These calculated values have been blurred a little, so none is exact

bulk 2H-MoS2, first-neighbour pair formed by H at an interstitial site and the V_Mo defect by approximate HSE06 -> complex binding energy, v_Mo(-2) + H_i(+1) → v_Mo–H_i(-1) 1.94 eV
zinc-blende GaP, N_P-O_P complex by approximate HSE06 -> defect-pair binding energy for N_P(0) + O_P(+1) → N_P–O_P(+1) 0.25 eV
zinc-blende InP, nearest-neighbour configuration of a vacancy left by a missing P atom and the Se_P substitutional defect by approximate HSE06 (remark: the host may rearrange around Se_P–v_P(0)) -> neutral-state association energy 0.7 eV
cuprite Cu2O, Cl at a site normally held by O paired with the Mg_Cu substitutional defect at nearest-neighbour distance by approximate HSE06 (remark: Cl_O–Mg_Cu(0) can rearrange into a lower defect; Cl_O–Mg_Cu can rearrange into a lower defect) -> neutral-state association energy 1.11 eV